Properties predicted by machine learning for materials that may not exist

Bi4YCs5Te10 (C2/m)
functional: ML-r2SCAN meta-GGA
phonon contribution to the Helmholtz free energy (T = 1000 K): -599 meV atom⁻¹

C9H7CrO3 (P-1)
functional: ML-r2SCAN+rVV10
ρ: 1.71 g/cm^3